Learned estimates of DFT results for real and hypothetical materials (not simulated directly):

[ML-r²SCAN+rVV10] bilayer TiOS (remark: this method failed a lab check): work of separation W_sep = 0.318 J/m2
[ML-r²SCAN+rVV10] stack of two NaWPO3F(OH) monolayers (remark: this method failed a lab check): work of separation W_sep = 0.514 J/m2